# Predictions of a model fitted to DFT for materials that may not exist (not simulated directly)

When amorphous Ge28S23As16Te33 is calculated with ML-r2SCAN with HSE06's shift (remark: a learned potential made the glass; this method failed a lab check), the predicted Tauc optical gap is 0.8 eV.
When amorphous Te0.37Se0.35Ge0.28 is calculated with ML-r2SCAN with HSE06's shift (remark: a learned potential made the glass; this method failed a lab check), the predicted Tauc optical gap is 0.9 eV.